| Compound | Space group | Functional | Plasma frequency ωp [eV] |
|---|---|---|---|
| RhPt3B2 | Pm | ML-r²SCAN | 5.45 |